Surrogate-model predictions

Compound; Symmetry; System; Theory; Result
silicon; -; interstitial Mn adjacent to interstitial Li; ML-estimated HSE06; pair binding energy (positive if bound) for neutral defects 0.49 eV
cubic BAs; F-43m; Ba on B's site next to Na on B's site; estimated HSE06; pair binding energy (positive if bound) for Ba_B^{0} + Na_B^{1-} -> (Ba_B-Na_B)^{1-} 1.12 eV
zinc selenide; -; Zn on the Se site adjacent to a Mg substitutional on Zn; ML-predicted HSE06; pair binding energy (positive if bound) for Fermi level at the conduction band minimum 0.2 eV
4H-silicon carbide; P63mc, hexagonal; vanadium substitutional on Si adjacent to an In substitutional on C; ML-HSE06; pair binding energy (positive if bound) for In_C^{1+} + vanadium_Si^{1+} -> (In_C-vanadium_Si)^{2+} 1.06 eV
alpha-quartz SiO2; P3221; P on O's site next to S on O's site; estimated HSE06; pair binding energy (positive if bound) for P_O^{1+} + S_O^{0} -> (P_O-S_O)^{1+} 1.32 eV
germanium; -; interstitial Li adjacent to a vanadium substitutional; ML-estimated HSE06; pair binding energy (positive if bound) for neutral defects 1.28 eV
zinc oxide; -; interstitial Cl adjacent to a C substitutional on O; ML-HSE06; pair binding energy (positive if bound) for C_O^{1-} + Cl_i^{1+} -> (C_O-Cl_i)^{0} 1.56 eV
2H-tungsten diselenide; P63/mmc, hexagonal; Zr substitutional on W adjacent to an Al substitutional on W; ML-estimated HSE06; pair binding energy (positive if bound) for neutral defects 0.47 eV
indium phosphide; -; F substitutional on P adjacent to a B substitutional on In; ML-predicted HSE06; pair binding energy (positive if bound) for B_In^{0} + F_P^{2+} -> (B_In-F_P)^{2+} 0.69 eV
rutile titanium dioxide; P42/mnm, tetragonal; Sn substitutional on Ti adjacent to a Nb substitutional on Ti; estimated HSE06; pair binding energy (positive if bound) for Nb_Ti^{1+} + Sn_Ti^{0} -> (Nb_Ti-Sn_Ti)^{1+} -0.06 eV
alpha-Al2O3; R-3c; C on O's site next to interstitial Be; ML-estimated HSE06; pair binding energy (positive if bound) for neutral defects 6.88 eV
aluminum nitride; -; interstitial vanadium adjacent to interstitial O; ML-estimated HSE06; pair binding energy (positive if bound) for neutral defects 3.91 eV